* amorphous zirconium-cobalt-boron (59 at.% Zr, 18 at.% Co and 23 at.% B): ML-r²SCAN (remark: a learned potential made the glass) formation energy -0.2 eV/atom
* amorphous Ga61Hf26Nb13 oxide: ML-r²SCAN+rVV10 (remark: a learned potential made the glass) formation energy -2.6 eV/atom
* amorphous IGTO (In:Ga:Sn = 75:22:3): ML-r²SCAN+rVV10 (remark: a learned potential made the glass) formation energy -1.8 eV/atom
* amorphous Ge31In22S47: ML-r²SCAN+rVV10 (remark: a learned potential made the glass) formation energy -0.3 eV/atom
* amorphous Co69P26Te5: ML-r²SCAN (remark: a learned potential made the glass) formation energy -0.1 eV/atom
* amorphous zirconium-tantalum-molybdenum-germanium (44 at.% Zr, 19 at.% Ta, 15 at.% Mo and 22 at.% Ge): ML-r²SCAN (remark: a learned potential made the glass) formation energy -0.2 eV/atom
* amorphous Al$_{36.1}$Zr$_{6.4}$O$_{38.5}$N$_{19}$: ML-r²SCAN+rVV10 (remark: a learned potential made the glass) formation energy -2.6 eV/atom
* amorphous cobalt-tungsten-boron-phosphorus (72 at.% Co, 6 at.% W, 10 at.% B and 12 at.% P): ML-r²SCAN (remark: a learned potential made the glass) formation energy 0.0 eV/atom
* amorphous Al79Sr21 oxynitride with 62% N: ML-r²SCAN+rVV10 (remark: a learned potential made the glass) formation energy -2.0 eV/atom
* amorphous gallium-germanium-tellurium (8 at.% Ga, 29 at.% Ge and 63 at.% Te): ML-r²SCAN+rVV10 (remark: a learned potential made the glass) formation energy 0.0 eV/atom
* amorphous Co51P34Hf15: ML-r²SCAN (remark: a learned potential made the glass) formation energy -0.5 eV/atom
* amorphous iron-tantalum-chromium-boron (66 at.% Fe, 15 at.% Ta, 5 at.% Cr and 14 at.% B): ML-r²SCAN (remark: a learned potential made the glass) formation energy 0.1 eV/atom
* amorphous Si46Co44Y10 oxide: ML-r²SCAN+rVV10 (remark: a learned potential made the glass) formation energy -2.6 eV/atom
* amorphous silver-antimony-selenium (12 at.% Ag, 43 at.% Sb and 45 at.% Se): ML-r²SCAN+rVV10 (remark: a learned potential made the glass) formation energy -0.1 eV/atom
* amorphous Si41Y40B19 oxynitride with 17% N: ML-r²SCAN+rVV10 (remark: a learned potential made the glass) formation energy -2.9 eV/atom
* amorphous germanium-tellurium-sulfur (44 at.% Ge, 25 at.% Te and 31 at.% S): ML-r²SCAN+rVV10 (remark: a learned potential made the glass) formation energy -0.1 eV/atom